Machine-learning estimates for possibly hypothetical materials (not first-principles results):

| compound | space group | system | method | remark | result |
|---|---|---|---|---|---|
| Cr$_4$In | I4/mmm, tetragonal | (001) facet | ML-r²SCAN | - | surface energy γ 1.14 J/m2 |
| In0.8125Al0.0625Ga0.125As/In0.5Ga0.5As on GaP(001) | - | - | ML-HSE06 with spin–orbit coupling | this method failed a lab check | valence band offset E$_v$(In$_{0.8125}$Al$_{0.0625}$Ga$_{0.125}$As) − E$_v$(In$_{0.5}$Ga$_{0.5}$As) 0.07 eV |
| AlMnPd$_2$ | Fm-3m, cubic | - | ML-r²SCAN | - | mean linear CTE at 300 K 13.0 ppm/K |
| Tl$_4$Ce$_4$Br$_3$O$_{10}$F$_3$ | P-1, triclinic | - | ML-r²SCAN+U | - | effective mass (holes) 2.47 m_0 |